Estimates for ideal, clean interfaces

Pnma NiSi(111) on P63/mmc Er(0001) was studied in surrogate r²SCAN+rVV10, where its work of separation equals 3.85 J/m².

the interface between Tl(0001) and CaTiO3(100) was studied in surrogate r²SCAN+rVV10 (remark: this method failed a lab check: a work of adhesion's change between two substrates), where its work of separation equals 0.47 J/m².